# Surrogate-model predictions for known or invented materials

1. Sn [I41/amd], dilute Ge solute: ML-r2SCAN solution energy relative to the elemental solute 0.47 eV
2. (Y$_2$O$_3$)$_{0.342}$(HfO$_2$)$_{0.389}$(ZrO$_2$)$_{0.268}$ glass: ML-r2SCAN (remark: a learned potential made the glass) DC dielectric constant 20.2
3. Ca$_3$Ga$_4$O$_9$ [Cmm2], point defect K$_\text{i}$: an ML model of the study of a defect (r2SCAN, against HSE06's band edges) (remark: further charges may be stable) defect formation energy E$_f$ (E$_F$ at midgap, most favorable chemical potentials) 0.34 eV
4. K14Dy4O13 [P21/c]: ML-r2SCAN+rVV10 (remark: 4f levels left out) predicted VBM–CBM gap 2.43 eV